| Crystal | Method | Remark | Static dielectric constant |
|---|---|---|---|
| amorphous Si41Nb30Sn29 oxide | ML-DFT (r2SCAN) | a learned potential made the glass | 10 |
| non-crystalline GeTeSe (atomic ratio Ge:Te:Se = 24:19:57) | ML-DFT (r2SCAN) | a learned potential made the glass | 11 |
| a-TiFeC (atomic ratio Ti:Fe:C = 72:3:25, 2.329 g/cm3) | ML-DFT (r2SCAN) | a learned potential made the glass | 17 |
| non-crystalline YSe (atomic ratio Y:Se = 14:86) | ML-DFT (r2SCAN) | a learned potential made the glass | 11 |
| non-crystalline SiTeSe (atomic ratio Si:Te:Se = 47:16:37) | ML-DFT (r2SCAN) | a learned potential made the glass | 8 |
| non-crystalline Zr23Ta6.2La3.6O67.1 | ML-DFT (r2SCAN) | a learned potential made the glass | 23 |
| amorphous Zn75As18W7 oxide | ML-DFT (r2SCAN) | a learned potential made the glass | 13 |
| non-crystalline TiGaTe (atomic ratio Ti:Ga:Te = 51:20:29) | ML-DFT (r2SCAN) | a learned potential made the glass | 18 |
| non-crystalline Y14.9Ti14.1Zn10.2O60.8 | ML-DFT (r2SCAN) | a learned potential made the glass | 21 |
| amorphous Pb54Ba33Hf13 oxide | ML-DFT (r2SCAN) | a learned potential made the glass | 16 |
| non-crystalline SbSeS (atomic ratio Sb:Se:S = 43:6:51) | ML-DFT (r2SCAN) | a learned potential made the glass | 22 |
| non-crystalline Ta17.4Al10.6Hf4.2O67.8 | ML-DFT (r2SCAN) | a learned potential made the glass | 14 |